Compound  Symmetry  System  Method  Remark  Result
PdPbF₄  #140  -  ML-r2SCAN meta-GGA  -  electronic permittivity 3.5
ZnS0.0625Te0.9375/CdS0.375Se0.625 on In0.5625Al0.4375P(110)  -  -  ML-HSE06+SOC  this method failed a lab check  electron barrier from the first layer into the second -1.1 eV
Fe₂Mg₄Ca  #136  -  ML-r2SCAN meta-GGA  -  plasma frequency 2.9 eV
magnesium selenide  #186  migration of the magnesium interstitial, ion charge: 2, path: the easiest  ML-r2SCAN+rVV10 on a learned potential's paths  -  migration barrier 0.7 eV
InGaSb (50% In)/AlGaSb (43.75% Al) heterostructure grown on InP(001)  -  -  ML-HSE06+SOC  this method failed a lab check  hole barrier from the first layer into the second 0.4 eV
Te5Al5B  P-6m2  -  ML-r2SCAN meta-GGA  -  shear modulus 16 GPa
Be31ZnC16  I-43m  -  ML-r2SCAN meta-GGA  -  bulk modulus 203 GPa
CdAg₂GeSSe₃  #8  silver-site vacancy (V_Ag)  ML-r2SCAN+rVV10 with HSE06 band edges  further charges may be stable  transition level above valence band (0/-1) 0.1 eV
Y17NiZr6O36  P1  -  ML-r2SCAN meta-GGA  -  shear modulus 62 GPa
monolayer SnSe2 on Al(111)  -  -  ML-r2SCAN+rVV10 with HSE06 band edges  this method failed a lab check  electron barrier 0.4 eV
MgBe4Te5  I-4m2  -  ML-r2SCAN+rVV10  -  shear modulus 31 GPa
NiCo₇Cd₁₃Cs  #7  -  ML-r2SCAN meta-GGA  -  bulk modulus 52 GPa
ZnO/Mg₀.₁₂₅Cd₀.₂₅Zn₀.₆₂₅O heterostructure grown on GaN(101̄0)  -  -  ML-HSE06+SOC  this method failed a lab check  hole barrier from the first layer into the second 0.0 eV
Zn₂Ti₆CN  #225  (110) face  ML-r2SCAN+rVV10  -  surface energy 2.7 J/m2
amorphous Si53Y47 oxynitride with 10% N  -  -  ML-r2SCAN meta-GGA  a learned potential made the glass  estimated gap with tail states 4.0 eV
Zn₂CuCa₂As₃  #194  lithium at the zinc position (Li_Zn)  ML-HSE06 hybrid DFT  further charges may be stable  transition level above valence band (0/-1) 0.0 eV
amorphous Ge₀.₈₆Si₀.₁Zr₀.₀₄O₀.₉₆N₀.₆₉  -  -  ML-r2SCAN+rVV10  a learned potential made the glass  formation energy -1.2 eV/atom
Sn₄Ag₈Mg₃Sr  #164  -  ML-r2SCAN meta-GGA  -  plasma frequency 4.4 eV
Cr₂AlC(0001)/Mo₂C(111) junction  -  -  ML-r2SCAN+rVV10  this method failed a lab check  work of separation 4.7 J/m²
amorphous In₁₇Se₃₄S₄₉ (at.%)  -  -  ML-r2SCAN+rVV10  a learned potential made the glass  formation energy -0.2 eV/atom
MoZn₂O₅  #58  zinc on the molybdenum site (Zn_Mo), Δμ at the growth limit of lowest defect ΔH_f  ML-r2SCAN with HSE06 band edges  further charges may be stable  formation energy with Fermi level in mid gap 4.8 eV
monolayer MoSSe (Se side down) supported on Cd(0001)  -  -  ML-r2SCAN+rVV10 with HSE06 band edges  this method failed a lab check  electron barrier 0.5 eV
Na₀.₅Ag₀.₅NbO₃/BaHf₀.₇₅Sn₀.₂₅O₃ heterostructure grown on GdScO₃(001)  -  -  an ML model of a dielectric-dependent hybrid+SOC  this method failed a lab check  hole barrier from the first layer into the second 1.1 eV
amorphous Sb58Ge29Te13  -  -  ML-r2SCAN+rVV10  a learned potential made the glass  formation energy 0.1 eV/atom
CoZrSb  #216  -  ML-r2SCAN meta-GGA  -  static dielectric constant 25
Al₃Be₂BS₈  #81  neutral sulfur-site vacancy (V_S), S-rich growth conditions  ML-r2SCAN meta-GGA  -  formation energy 3.8 eV
In₀.₂₅Al₀.₃₁₂₅Ga₀.₄₃₇₅As/In₀.₈₇₅Al₀.₁₂₅P₀.₆₈₇₅Sb₀.₃₁₂₅ heterostructure grown on GaAs(001)  -  -  ML-HSE06+SOC  this method failed a lab check  hole barrier from the first layer into the second -0.5 eV
RuDySi  #62  (210) face  ML-r2SCAN meta-GGA  -  work function 3.7 eV
RhSn₄TcTa₂Sc  #8  (001) face  ML-r2SCAN meta-GGA  -  surface energy 1.3 J/m2
β-AlIn₀.₂₅Ga₀.₇₅O₃/β-AlGaO₃ heterostructure grown on β-Ga₂O₃(001)  -  -  an ML model of a dielectric-dependent hybrid+SOC  this method failed a lab check  electron barrier from the first layer into the second 0.4 eV
monolayer HfS₂ supported on As(011̄2)  -  -  ML-r2SCAN+rVV10 with HSE06 band edges  this method failed a lab check  electron barrier 0.3 eV
Zn₂TiO₇Te  #4  -  ML-GW (G₀W₀@r2SCAN)  -  estimated band gap 4.6 eV